Predictions of a model fitted to DFT for real and hypothetical materials.

[ML-r2SCAN] Cs2AgFeCl6 double perovskite, (111) surface plane: ionization potential = 5.73 eV
[ML-r2SCAN] La2Mg2Te3Pt4 in Pmm2, (001) surface plane: WF = 4.13 eV
[ML-r²SCAN+U] Li5Cr2V3O10 in P-1: bulk elastic modulus = 137 GPa
[ML-r2SCAN] TiZr5N5 in C2/m: intrinsic resistivity at 300 K = 45.9 uOhm cm
[ML-r²SCAN+U] Ba2CaPuO6 in C2/m: bulk elastic modulus = 104 GPa
[ML-r²SCAN with HSE06 band edges] Mg2Si in Fm-3m, N on Si's site (remark: further charges may be stable): (0/+) defect level above the top of the valence band = 0.46 eV
[ML-r²SCAN+rVV10] amorphous Sb19Ge16S65 (remark: a learned potential made the glass): density ρ = 3.30 g cm⁻³
[ML-r2SCAN] Mg2Mn9Al4 in P-6m2: intrinsic resistivity at 300 K = 95 uOhm cm
[an ML model of a dielectric-dependent hybrid+SOC] β-AlGaO3/β-Al0.25In0.25Ga1.5O3 on a (010) β-Al0.25Ga1.75O3 substrate (remark: this method failed a lab check): conduction band step from β-AlGaO3 to β-Al0.25In0.25Ga1.5O3 = -1.13 eV
[ML-r2SCAN] amorphous Ge51Nb28Hf21 oxide (remark: a learned potential made the glass): dielectric constant κ (static) = 10.9
[ML-r²SCAN, quasi-harmonic to first order] La3V3C in Fd-3m: r2SCAN-calculated average linear thermal expansivity at T = 300 K = 10.5 ppm/°C
[ML-r²SCAN+rVV10 with HSE06 band edges] In (001) contact to 1L-Bi2Te3 (remark: this method failed a lab check): barrier height ΦBn = -0.75 eV
[ML-HSE06+SOC] InP0.375As0.625/In0.1875Ga0.8125As0.75Sb0.25 on a (001) GaAs substrate (remark: this method failed a lab check): valence band step from In0.1875Ga0.8125As0.75Sb0.25 to InAs0.625P0.375 = -0.31 eV
[ML-r²SCAN+rVV10] HgIn2Se2 in P-6m2 (remark: without LO-TO splitting): maximum zone-center phonon frequency (no LO-TO splitting) = 213 cm⁻¹
[ML-r2SCAN] LiCa5Te6 in P-31m: bulk elastic modulus = 35.7 GPa
[ML-r2SCAN] BaPd3Ge2 in P6/mmm: bulk elastic modulus = 98 GPa